These calculated values have been blurred a little, so none is exact

Crystal & Symmetry & Case & Functional & Remark & Result \\
\hline
cuprite Cu2O & - & diffusing Ti interstitials in the +2 charge state & approximate HSE06 & At the lowest form or the saddle a carrier is only weakly bound, and spreads over much of the supercell; The lowest form's or the saddle's largest moves, in the smaller cell and then in HSE06, add up to over 0.8 Å, so HSE06's value is less sure; At the highest saddle the closed shell isn't the lowest electronic state & rate-limiting migration barrier (in all three dimensions) 1.73 eV \\
3C-SiC & - & +1 state of mobile interstitial As, unpaired electrons: 2 & approximate HSE06 & If the spin changes on the way, to 0 unpaired electrons, the barrier in r2SCAN could be as low as 3.18 eV; If the spin changes on the way, to 0 unpaired electrons, the barrier in HSE06 could be as low as 3.10 eV & kinetic barrier to long-range diffusion (in all three dimensions) 4.13 eV \\
ZnS & F-43m & interstitially diffusing Ge in charge state +2, zinc-blende & approximate r2SCAN & The lowest form's or the saddle's largest moves, in the smaller cell and then in HSE06, add up to over 0.8 Å, so HSE06's value is less sure & migration energy (in all three dimensions) 0.3 eV \\
C & Fd-3m & interstitial Fe diffusion, diamond-cubic, charge 0, unpaired electrons: 2 & approximate r2SCAN & - & activation energy for migration (in all three dimensions) 1.17 eV \\
TaC & Fm-3m & vacancy-mediated N diffusion, rock-salt, on C's site, paired with a vacancy of C & approximate r2SCAN & - & migration energy (in all three dimensions) 3.5 eV \\
AlN & - & interstitial K atom [+1], wurtzite & approximate r2SCAN & r2SCAN's barrier changed by +0.34 eV from the smaller supercell to the larger, so it may not be converged in the cell's size & migration barrier (within the (0 0 1) plane) 1.39 eV \\
GeO2 & P42/mnm & Ca migration by the interstitial mechanism, rutile, charge +2 & approximate r2SCAN & - & long-range migration barrier (along [0 0 1]) 0.76 eV \\
HfO2 & Pca21 & Ni_int(0), polar orthorhombic & approximate r2SCAN & - & migration energy (along [0 0 1]) 0.75 eV \\
fluorite-type NiSi2 & - & P_Si-V_Si pair & approximate r2SCAN & - & migration enthalpy (in all three dimensions) 1.6 eV \\
bixbyite Sc2O3 & - & In in interstitial configuration, q = +1 & approximate r2SCAN & - & activation energy for migration (in all three dimensions) 1.49 eV \\
WSe2 & - & Ta(i) in the 0 charge state, bulk 2H, unpaired electrons: 5 & approximate r2SCAN & If the spin changes on the way, to 1 unpaired electrons, the barrier in r2SCAN could be as low as 1.43 eV; If the spin changes on the way, to 3 unpaired electrons, the barrier in r2SCAN in the smaller cell could be as low as 1.36 eV & long-range migration barrier (within the (0 0 1) plane) 1.39 eV \\
In2O3 & Ia-3 & La migration by the interstitial mechanism, bixbyite, charge +3 & approximate r2SCAN & - & migration barrier (in all three dimensions) 2.29 eV \\
Ge & Fd-3m & interstitial B atoms in charge state +1, diamond-cubic & approximate r2SCAN & - & diffusion barrier (in all three dimensions) 0.05 eV \\
Y2O3 & Ia-3 & +3 state of Cl_O–V_O pair, bixbyite & approximate HSE06 & - & kinetic barrier to long-range diffusion (in all three dimensions) 1.52 eV \\
SrTiO3 & I4/mcm & interstitial Br carrying total charge -1, tetragonal & approximate r2SCAN & r2SCAN's barrier changed by +0.34 eV from the smaller supercell to the larger, so it may not be converged in the cell's size & migration barrier (in all three dimensions) 1.79 eV \\
Au & Fm-3m & Mo_Au + V_Au complex, fcc & approximate r2SCAN & - & migration energy (in all three dimensions) 1.34 eV \\